film of ZrGa on BeTe (110) | ML-DFT-r2SCAN | energy per unit interface area 0.29 J/m^2
film of Nb4N5 on InGaP2 (001) | ML-DFT-r2SCAN | energy per unit interface area 1.47 J/m^2
film of VH2 on SiGe (110) | ML-DFT-r2SCAN | energy per unit interface area 1.15 J/m^2
CuTe on Si(111), with segregated Ge | ML-DFT-r2SCAN | energy per unit interface area 0.30 J/m^2